Read every value below as a machine-learned estimate of what the stated method would give, not as a calculation or measurement. Some random noise has been added.

Entry for an extra O atom between lattice sites immediately neighbouring interstitial S in Si (Fd-3m): ML-predicted HSE06 binding energy (energy released when two neutral defects form a neutral pair) = 0.4 eV.
With exchange and correlation described by ML-predicted HSE06, the cluster binding energy (isolated neutral vacancy and dopants minus the neutral cluster) for a complex of one vacancy and two Sn and one Ga on adjoining lattice sites in germanium is 1.8 eV.
Method: ML-predicted r2SCAN; property: segregation energy per dopant atom; structure: an interface between NiGa and Si(001) containing Te on the Si sublattice (remark: an idealized interface); value: -1.36 eV.
With exchange and correlation described by ML-predicted HSE06, the neutral-state binding energy for a single Li adatom with an extra B atom on the monolayer as its nearest neighbour in monolayer MoSe2 is about 1.30 eV.
Density functional theory with ML-predicted r2SCAN+rVV10 puts the interfacial work of separation (both surfaces relaxed, impurity retained by the one that binds it more strongly) for Ag(001) on SnO2(110) (rutile structure) with 9.3 atoms/nm² of N trapped beneath the film (remark: this method failed a lab check: a work of adhesion's change between two substrates) at 0.3 J/m2.
System: the MoN (rock salt)/Si(001) interface with Bi on the Si sublattice (remark: an idealized interface); functional: ML-predicted r2SCAN; interface segregation energy (referenced to the dopant inside the semiconductor, negative if the best interface site attracts it): -0.7 eV.
The relaxed work of adhesion obtained with ML-predicted r2SCAN for NiAl(110)/Ti2N(110) (anti-rutile structure) with 12.7 atoms of N per square nanometre between film and substrate (remark: not checked against measurements) is 1.4 J/m2.
System: Fe at an interstitial site directly beside Cl at an interstitial site in zinc-blende BAs; functional: ML-predicted HSE06; binding energy (cost of moving the two defects far apart, all species neutral): 1.2 eV.
The neutral-pair binding energy (positive when the pair is more stable than its separate neutral parts) for Ru substituting for Ge paired with an interstitial Ni atom at nearest-neighbour distance in SiGe, ordered as zinc blende (the real alloy is random), according to ML-predicted HSE06, is 1.33 eV.
